Rough figures, taken from calculations and perturbed at random

{"formula": "low quartz (SiO2)", "case": "defect pair of Ge incorporated on the Si sublattice and a vacancy on the O sublattice", "xc": "approximate DFT-HSE06", "remark": "Ge_Si–v_O(+2) may not be converged", "Ec − ε(0/2+) [eV]": 6.05}
{"formula": "monoclinic HfO2", "sg": "P21/c", "case": "Sc on Hf's site next to Sr on Hf's site", "xc": "approximate DFT-HSE06", "remark": "the host may rearrange around Sc_Hf–Sr_Hf(-1)", "Ec − ε(3-/-) [eV]": 4.22}
{"formula": "monoclinic HfZrO4", "sg": "#7", "case": "defect pair of La incorporated on the Hf sublattice and Y incorporated on the Zr sublattice, ordered alloy phase", "xc": "approximate DFT-HSE06", "remark": "the host may rearrange around La_Hf–Y_Zr(+1)", "Ec − ε(0/+) [eV]": 4.18}
{"formula": "θ-Al2O3", "sg": "C2/m", "case": "N on O's site next to interstitial H", "xc": "approximate DFT-HSE06", "Ec − ε(2-/0) [eV]": 1.12}